# Predictions of a model fitted to DFT for known or invented materials (not simulated directly)

ML-r²SCAN run on LuTa4O4S5 (space group I4/mmm) finished: interband ε2 (2 eV) = 2.72
ML-r2SCAN+rVV10 run on SiAs2Se7 (space group P63mc) finished: interband ε2 (2 eV) = 6.27
ML-r²SCAN run on V₂GaSn (space group P1̄) finished: interband ε2 (2 eV) = 22.8
ML-r²SCAN run on In₂GaCo (space group Pmmm) finished: interband ε2 (2 eV) = 28.0
ML-r2SCAN+rVV10 run on Ca2SbAs (space group R-3m) finished: interband ε2 (2 eV) = 4.61
ML-r²SCAN run on NaNb₂O₄ (space group Pmmn) finished: interband ε2 (2 eV) = 1.22
ML-r²SCAN run on Co₃Se₄ (space group P6₃/m) finished: interband ε2 (2 eV) = 14.9
ML-r²SCAN run on Dy₃Pd₁₁B₄ (space group P6/mmm) finished: interband ε2 (2 eV) = 18.6
ML-r²SCAN run on NbPd₂C₄ (space group C2/m) finished: interband ε2 (2 eV) = 16.6
ML-r²SCAN run on Ba₂AgAu₄Zn₃ (space group P4̄m2) finished: interband ε2 (2 eV) = 15.6
ML-r²SCAN run on Ca2Sc2Co3CuPt4 (space group C2/m) finished: interband ε2 (2 eV) = 19.6
ML-r²SCAN run on RuAuAl₂ (space group P4/mmm) finished: interband ε2 (2 eV) = 12.9
ML-r²SCAN run on Mg₂AuAl (space group I4/mmm) finished: interband ε2 (2 eV) = 21.7
ML-r²SCAN run on ScAu2AlGe (space group P4/nmm) finished: interband ε2 (2 eV) = 18.5
ML-r²SCAN run on Mg₆Ag₅Zn (space group P2/m) finished: interband ε2 (2 eV) = 20.8
ML-r2SCAN+rVV10 run on CdBi3 (space group R-3m) finished: interband ε2 (2 eV) = 22.4
ML-r²SCAN run on Ba₃Sn₄Sb₂Ir₄ (space group Immm) finished: interband ε2 (2 eV) = 14.0
ML-r²SCAN run on SrRh₆Si₄ (space group P6/mmm) finished: interband ε2 (2 eV) = 20.2
ML-r²SCAN run on Sr₂AuAl₇ (space group P4̄m2) finished: interband ε2 (2 eV) = 29.7
ML-r²SCAN run on La2Ca2Ga (space group Immm) finished: interband ε2 (2 eV) = 16.5
ML-r²SCAN run on YZr₂Co₆Sn (space group P2/m) finished: interband ε2 (2 eV) = 23.8
ML-r²SCAN run on Ba6In2Te5Pt10Au9 (space group R3m) finished: interband ε2 (2 eV) = 14.8
ML-r²SCAN run on Pd₂Au₂Zn (space group Cmc2₁) finished: interband ε2 (2 eV) = 15.2
ML-r²SCAN run on La₂SrAg₂ (space group P4/mbm) finished: interband ε2 (2 eV) = 9.8
ML-r²SCAN run on La₄NiIr (space group P2₁/c) finished: interband ε2 (2 eV) = 16.1
ML-r²SCAN run on Sc8Cu2Se3N3 (space group R-3m) finished: interband ε2 (2 eV) = 7.3
ML-r²SCAN run on Y₂Ag₃CuGa₄ (space group P4̄m2) finished: interband ε2 (2 eV) = 9.5
ML-r²SCAN run on CrCu₃ (space group P6₃/mmc) finished: interband ε2 (2 eV) = 19.2
ML-r²SCAN run on La₂Mg₄InNi (space group Amm2) finished: interband ε2 (2 eV) = 23.2
ML-r²SCAN run on BaRhSb2 (space group P4/nmm) finished: interband ε2 (2 eV) = 9.0
ML-r²SCAN run on Ca9Y3Ga8Au4 (space group Cmmm) finished: interband ε2 (2 eV) = 14.5
ML-r²SCAN run on CaLaTi₂Ag₃Ir₉ (space group P3̄1m) finished: interband ε2 (2 eV) = 29.6